Predictions of a model fitted to DFT.

ML-r²SCAN run on amorphous Zn26Se51Sn23 (remark: a learned potential made the glass) finished: εs = 20
ML-r²SCAN run on amorphous Zr0.53Hf0.21La0.16Si0.1O1.92 (remark: a learned potential made the glass) finished: εs = 21
ML-r²SCAN run on amorphous Ge52In5Te43 (remark: a learned potential made the glass) finished: εs = 29
ML-r²SCAN run on amorphous Ta0.71Si0.16In0.13O2.29 (remark: a learned potential made the glass) finished: εs = 15
ML-r²SCAN run on amorphous Na0.62La0.32Li0.06O0.82 (remark: a learned potential made the glass) finished: εs = 14
ML-r²SCAN run on amorphous Ge54P10S12Se24 (remark: a learned potential made the glass) finished: εs = 21
ML-r²SCAN run on amorphous Si0.96Y0.04OxNy (N/(N+O) = 0.85) (remark: a learned potential made the glass) finished: εs = 9
ML-r²SCAN run on amorphous Al0.57B0.27Si0.16OxNy (N/(N+O) = 0.05) (remark: a learned potential made the glass) finished: εs = 6.4
ML-r²SCAN run on amorphous Al0.74B0.23Zr0.03O1.515 (remark: a learned potential made the glass) finished: εs = 8
ML-r²SCAN run on amorphous Hf77Ni23 oxide (remark: a learned potential made the glass) finished: εs = 19
ML-r²SCAN run on amorphous Ga0.38Pb0.24Al0.21Si0.17O1.465 (remark: a learned potential made the glass) finished: εs = 11
ML-r²SCAN run on amorphous Ge16Si19Te65 (remark: a learned potential made the glass) finished: εs = 16
ML-r²SCAN run on amorphous Si0.7B0.16Bi0.14O1.85 (remark: a learned potential made the glass) finished: εs = 5.3
ML-r²SCAN run on amorphous Ge22Sb7Se71 (remark: a learned potential made the glass) finished: εs = 10
ML-r²SCAN run on amorphous Al0.82Si0.12Hf0.06OxNy (N/(N+O) = 0.2) (remark: a learned potential made the glass) finished: εs = 9
ML-r²SCAN run on amorphous Al0.6Si0.2Ge0.11Ba0.09O1.61 (remark: a learned potential made the glass) finished: εs = 8
ML-r²SCAN run on amorphous Sr0.7Mg0.3OxNy (N/(N+O) = 0.21) (remark: a learned potential made the glass) finished: εs = 15
ML-r²SCAN run on amorphous C17O4Si79 (2.358 g/cc) (remark: a learned potential made the glass) finished: εs = 17
ML-r²SCAN run on amorphous Nb70La18Si8Al4 oxide (remark: a learned potential made the glass) finished: εs = 20
ML-r²SCAN run on amorphous Ga oxynitride with 74% N (remark: a learned potential made the glass) finished: εs = 12
ML-r²SCAN run on amorphous Si0.8N0.14H0.06 (2.191 g/cc) (remark: a learned potential made the glass) finished: εs = 15
ML-r²SCAN run on amorphous Ga0.57Mg0.23Ge0.14Zn0.06O1.425 (remark: a learned potential made the glass) finished: εs = 11
ML-r²SCAN run on amorphous Sn0.41In0.25W0.2Zn0.14O1.935 (remark: a learned potential made the glass) finished: εs = 15
ML-r²SCAN run on amorphous B0.47Bi0.31Si0.22O1.61 (remark: a learned potential made the glass) finished: εs = 10
ML-r²SCAN run on amorphous Si0.42B0.38Zr0.2O1.81 (remark: a learned potential made the glass) finished: εs = 5.8
ML-r²SCAN run on amorphous Al0.57Si0.43OxNy (N/(N+O) = 0.43) (remark: a learned potential made the glass) finished: εs = 8
ML-r²SCAN run on amorphous Zn0.53Si0.47OxNy (N/(N+O) = 0.18) (remark: a learned potential made the glass) finished: εs = 9
ML-r²SCAN run on amorphous S12Te45W43 (remark: a learned potential made the glass) finished: εs = 18
ML-r²SCAN run on amorphous Al0.65Y0.22Hf0.13O1.565 (remark: a learned potential made the glass) finished: εs = 12
ML-r²SCAN run on amorphous La0.92Ti0.08O1.54 (remark: a learned potential made the glass) finished: εs = 26
ML-r²SCAN run on amorphous In12Se71Te17 (remark: a learned potential made the glass) finished: εs = 18
ML-r²SCAN run on amorphous Ti70Nb28W2 oxide (remark: a learned potential made the glass) finished: εs = 30